Estimates for ideal, clean interfaces

ML-predicted r²SCAN+rVV10 run on ZrB2(0001)/GaSb(111)A stack (remark: this method failed a lab check: work of separation) finished: separation work = 2.72 J/m2
ML-predicted r²SCAN+rVV10 run on ScSi(001)/Bi2MgO6(100) stack (remark: this method failed a lab check: work of separation) finished: separation work = 4.9 J/m2